# A fitted model's guesses for materials that may not exist (not simulated directly)

* amorphous Ge29Se57P14: ML-r2SCAN+rVV10 (remark: a learned potential made the glass) ΔE_form -0.13 eV per atom
* amorphous Si0.88B0.12O0.833N0.738: ML-r2SCAN+rVV10 (remark: a learned potential made the glass) ΔE_form -1.92 eV per atom
* amorphous Fe77B21Ta2: ML-DFT (r2SCAN) (remark: a learned potential made the glass) ΔE_form 0.03 eV per atom
* amorphous Ge59Bi19Te22: ML-r2SCAN+rVV10 (remark: a learned potential made the glass) ΔE_form 0.10 eV per atom
* amorphous 44In2O3–28.4Ga2O3–27.6SnO2 (mol%): ML-r2SCAN+rVV10 (remark: a learned potential made the glass) ΔE_form -1.85 eV per atom
* amorphous Cu49B19Ni19Co13: ML-DFT (r2SCAN) (remark: a learned potential made the glass) ΔE_form 0.05 eV per atom
* amorphous Hf48Sr28Al24 oxide: ML-r2SCAN+rVV10 (remark: a learned potential made the glass) ΔE_form -3.53 eV per atom
* amorphous Si47Ba53: ML-r2SCAN+rVV10 (remark: a learned potential made the glass) ΔE_form -0.46 eV per atom
* amorphous Ge12Se64Te10S14: ML-r2SCAN+rVV10 (remark: a learned potential made the glass) ΔE_form -0.02 eV per atom
* amorphous Ni67Ta26Ba7: ML-DFT (r2SCAN) (remark: a learned potential made the glass) ΔE_form -0.06 eV per atom
* amorphous H50B16N27Nb7 (mass density 2.007 g cm⁻³): ML-r2SCAN+rVV10 (remark: a learned potential made the glass) ΔE_form -0.58 eV per atom
* amorphous Si60Ti16Mg15Al9 oxide: ML-r2SCAN+rVV10 (remark: a learned potential made the glass) ΔE_form -3.03 eV per atom